Estimates, from a fitted model

For each compound: ML-estimated surface electron affinity [eV]; ML-estimated highest Raman-active frequency [THz]
Na7WO12: 1.10, 28.6
Rb0.7Tl0.3Cl: 0.94, 4.03
Ar0.92I0.08: 1.08, 8.02
TiCH6Cl3N (Pc): 3.90, 87.1
FeCu2GeTe4: 4.59, 7.02
AgTeO2: 3.40, 19.7
C0.25B0.75 (R-3m): 3.41, 45.8
TeZn2I2: 3.12, 6.28
Mg5MnTe6: 3.47, 8.08
SrCu2Te4Sn: 4.15, 5.84
CdHg4Si6O6Br4N6: 3.59, 39.0
Zn1.6Sn0.4N2: 4.04, 21.2
BH5N2SnS3: 3.45, 95.6
Mg1.76Sn0.24As2: 3.63, 9.25
SrSc2O4: 0.75, 20.1
Zn1.51Sn0.49N2 (P63mc): 4.28, 21.2
Ru0.8Ni0.2S1.96: 4.71, 13.8
Sr0.7Ca0.3O: 0.44, 11.2
CsLi2As: 1.48, 11.8
As3N5 (Imm2): 4.04, 31.3
Ca0.8Ba0.2Se (Fm-3m): 2.37, 6.42
ZnGaSbS: 3.90, 9.61
SrSe0.96Te0.04: 2.10, 4.51
Ge0.9TeIr0.1: 4.32, 5.68
NBr3: 4.16, 23.8
Be3CuC6S6N6Cl2: 4.08, 68.5
HgH4C6N3Cl2: 3.37, 96.5
CsK2As: 0.90, 3.77
S2.7As2O0.3: 3.76, 16.2
BaRb2GeSe4: 2.72, 8.45
SiH6CI3N: 2.98, 85.6
GeH6Cl3NO: 2.67, 79.4